# ML estimates for known or invented materials (not calculations)

[ML-r2SCAN meta-GGA] calcium silver oxide (Ca3Ag2O5) in Immm: ħω_p (max) = 4.60 eV
[ML-r2SCAN meta-GGA] Y8Ge2Ru5Rh5 in P4/mmm: ħω_p (max) = 4.54 eV